Machine-learning estimates, not calculations

ML-predicted r2SCAN run on Au [Fm-3m], He in interstitial configuration, fcc finished: migration energy = 0.13 eV
ML-predicted r2SCAN run on Ga2O3, mobile interstitial Co carrying total charge +2, β-phase finished: activation energy for migration = 0.33 eV